Compound; Theory; Remark; n-type Schottky barrier [eV]
Ni(100)–monolayer α-In2Se3 (octahedral In down) interface; ML-r2SCAN+rVV10 with HSE06 band edges; this method failed a lab check; 0.02